Machine-learning estimates, not calculations

P4/nmm ZrSiS(001) on top of Fm-3m Co₂FeSi(111) / estimated r²SCAN+rVV10 / work of separation: 1.94 J/m²
I-4 InPS₄(100) on top of Ibam SiSe₂(110) / estimated r²SCAN+rVV10 / work of separation: 0.16 J/m²
Fm-3m Th(111) on P-3m1 BaMg2Sb2(10-11) / estimated r²SCAN+rVV10 (remark: this method failed a lab check: work of separation) / work of separation: 1.06 J/m²
Im-3m Ta(110) on top of P6₃/mmc BaAgP(0001) / estimated r²SCAN+rVV10 (remark: this method failed a lab check: work of separation) / work of separation: 0.79 J/m²